Estimates, from a fitted model

compound | ML-estimated lattice constant a [Å]
Zr0.04Lu0.96Au4 [I4/m, no. 87] 7.77
PrBi2Ni2 [I4/mmm, no. 139] 4.610
La2In10Ru3 [P4/mbm, no. 127] 8.19
In2P3Cs3O9 [P6_3/m, no. 176] 8.34
NaV3Se2O12 [P6_3, no. 173] 7.77
Al2Cu0.43Zn0.57O4 [Fd-3m, no. 227] 8.59
YGe3Ti [P6_3/mmc, no. 194] 6.008
DyGaPd4 [P6/mmm, no. 191] 5.480
MoSiPd [P6_3mc, no. 186] 6.75
CrNiPt2 [P4/mmm, no. 123] 3.431
K3Ag20Te13 [Fm-3, no. 202] 13.97
Mg0.5Er3Si0.2Ge0.8S7 [P6_3, no. 173] 9.88
TbSe0.925S0.925 [P4/nmm, no. 129] 4.152
F6MnTi [R-3, no. 148] 5.380
Y2ReO5 [I4/m, no. 87] 9.25
Ce21Fe8Tl7C12 [Fm-3m, no. 225] 10.72
Er3FeGaS7 [P6_3, no. 173] 9.68
Sr2Mg3Ag9P7 [P-6, no. 174] 9.39
LaRuV0.1P0.9O [P4/nmm, no. 129] 4.069
CuAlTiAs [P4/nmm, no. 129] 3.883
Sr2AlSi2Ir [P4/nmm, no. 129] 6.41
Ag6PbO5 [I4mm, no. 107] 7.37
KP2Os2 [I4/mmm, no. 139] 3.978
K3Na3Cr2Cl12 [Ia-3d, no. 230] 10.71